Estimates, from a fitted model

Columns: ML-estimated heat of formation [eV/atom]; ML-estimated shear modulus μ [GPa]; ML-estimated atomic volume [Å³]; ML-estimated thermal conductivity [W/(m K)]
Ag7SbSe6, -0.17, 11.7, 23, 0.23
NaSF5, -2.08, 6.3, 14.9, 1.2
Zr3Ti3V4O22, -3.01, 44.2, 13.7, 3.6
Sb2Mo6Se6, -0.47, 26.0, 21, 2.1
Na3NdMn2O6, -2.36, 56, 12.2, 2.4
dinickel germanide (I4/mmm), -0.30, 48.5, 11.6, 24
Hg3Ni5, 0.03, 40.5, 14.2, 28
Na2CrTe4, -0.53, 6.7, 31, 0.9
lead(IV) iodide, -0.32, 5.6, 44, 0.45
Ag2PdF6, -1.32, 11.5, 14.2, 1.1
Ti3Rh, -0.50, 20.1, 15.7, 10
BaH2SO5, -1.99, 17.3, 12.3, 1.4
Y3Ni4, -0.44, 29.0, 18.2, 11
NiSb3, -0.17, 39.8, 23, 21
Y2FeCuSO8, -2.50, 46.9, 12.3, 2.6
NbSbO5, -2.20, 79, 12.2, 6.1